* ReO3/4H-SiC(000-1) metal-semiconductor junction: ML-r²SCAN γ_int -3.18 J m⁻²
* PdCu on Ge(001): ML-r²SCAN γ_int -0.34 J m⁻²
* Ti3Pd5/ZnO(000-1) metal-semiconductor junction: ML-r²SCAN γ_int -1.65 J m⁻²
* TiN/c-BN(001) metal-semiconductor junction: ML-r²SCAN γ_int 3.54 J m⁻²
* MoRh3/In2AsP(110) metal-semiconductor junction: ML-r²SCAN γ_int 0.45 J m⁻²
* WGe2 on 6H-SiC(0001): ML-r²SCAN γ_int 2.06 J m⁻²
* YAs/InAlAs2(110) metal-semiconductor junction: ML-r²SCAN γ_int 0.66 J m⁻²
* C49-TiSi2 on diamond(111): ML-r²SCAN γ_int 2.83 J m⁻²
* Ag on AlP(001): ML-r²SCAN γ_int 1.10 J m⁻²
* Er2Pt on AlAs(001): ML-r²SCAN γ_int -0.42 J m⁻²
* Ti5Si3/GaP(100) metal-semiconductor junction: ML-r²SCAN γ_int 0.29 J m⁻²
* WSi2/GaSb(100) metal-semiconductor junction: ML-r²SCAN γ_int 1.96 J m⁻²
* Pt2Si on AlAs(001): ML-r²SCAN γ_int 0.61 J m⁻²
* ErPt2/CdS(10-10) metal-semiconductor junction: ML-r²SCAN γ_int -0.09 J m⁻²
* HfSi/O-terminated diamond(110) metal-semiconductor junction: ML-r²SCAN γ_int -2.93 J m⁻²
* Yb3Ge5/ZnS(001) metal-semiconductor junction: ML-r²SCAN γ_int -0.46 J m⁻²
* Er2Pt/GaN(000-1) metal-semiconductor junction: ML-r²SCAN γ_int -0.08 J m⁻²
* Pt3Zn/ZnSe(001) metal-semiconductor junction: ML-r²SCAN γ_int 1.00 J m⁻²
* Zr2Pd/O-terminated diamond(111) metal-semiconductor junction: ML-r²SCAN γ_int -6.34 J m⁻²
* IrGa/β-Ga2O3(001) metal-semiconductor junction: ML-r²SCAN γ_int 1.05 J m⁻²
* Pd5B2/InGaAs2(110) metal-semiconductor junction: ML-r²SCAN γ_int 0.44 J m⁻²
* Cu3Se2/Si(110) metal-semiconductor junction: ML-r²SCAN γ_int 0.42 J m⁻²
* La2Sn5/InGaP2(110) metal-semiconductor junction: ML-r²SCAN γ_int 0.09 J m⁻²
* TaRh3 on Si(001): ML-r²SCAN γ_int -0.60 J m⁻²